# Approximate values from a learned model for materials that may not exist (not simulated directly)

formula & space group & system & theory & E$_{surf}$ [J/m2] \\
\hline
tetragonal TaZrC$_2$ & P4/mmm & (110) facet & ML-r²SCAN & 1.61 \\